Estimated by a model fitted to DFT

Formula; Theory; Remark; Ideal work of separation (W_sep) [J/m2]
orthorhombic VB (010) on cubic RbI (110); estimated r2SCAN+rVV10; this method failed a lab check: work of separation; 0.58
cubic BaNbO3 (110) on tetragonal CuGaSe2 (101); estimated r2SCAN+rVV10; this method failed a lab check: work of separation; 0.88
cubic TaN (100) on orthorhombic CuSe2 (101); estimated r2SCAN+rVV10; -; 1.93
I41/amd TaBO4(110) on Pnma Sr2Sn(001); estimated r2SCAN+rVV10; -; 1.03
cubic Fe (110) on hexagonal SrAgP (10-10); estimated r2SCAN+rVV10; this method failed a lab check: work of separation; 1.95
tetragonal BaNb4O6 (001) on tetragonal TiAlN2 (001) [rock salt (100)]; estimated r2SCAN+rVV10; -; 3.04
hexagonal WS2 (0001) on orthorhombic CaSnO3 (100); estimated r2SCAN+rVV10; -; 0.36
Fd-3m SrPd2(100) on Pnma CoB(210); estimated r2SCAN+rVV10; -; 2.88
rhombohedral RbSmO2 (10-14) on cubic ScAuSn (110); estimated r2SCAN+rVV10; -; 1.14
cubic LuMg (111) on hexagonal Li3As (10-10); estimated r2SCAN+rVV10; this method failed a lab check: work of separation; 1.38
cubic HoTe (100) on cubic HfC (100); estimated r2SCAN+rVV10; -; 1.13
chalcopyrite AgInTe2 (110) on cubic ZnS (110); estimated r2SCAN+rVV10; -; 0.29
β-DyH2 (110) on tetragonal CuMnAs (001); estimated r2SCAN+rVV10; -; 2.15
rhombohedral RbSmO2 (10-14) on orthorhombic Gd3NbO7 (010); estimated r2SCAN+rVV10; -; 1.11
tetragonal Ta2Ni (101) on tetragonal NbPd3 (101); estimated r2SCAN+rVV10; -; 5.5
Fm-3m Al(111) on R-3m RbDyS2(10-14); estimated r2SCAN+rVV10; this method failed a lab check: work of separation; 0.78